Estimates for ideal, clean interfaces

Formula	Method	Remark	Work of separation W$_{sep}$ [J m⁻²]
rhombohedral LaSb$_5$O$_{12}$(10$\bar{1}$4) on cubic Rb$_2$SnCl$_6$(110)	ML-estimated r2SCAN+rVV10	-	0.38
monoclinic CoGe(100) on cubic HfPdSn(100)	ML-estimated r2SCAN+rVV10	this method failed a lab check: work of separation	2.73